1. Y3Al8Ni (R-3m): ML-DFT (r2SCAN) B0 89 GPa
2. KC4O2F2 (P-1): ML-DFT (r2SCAN) B0 15.9 GPa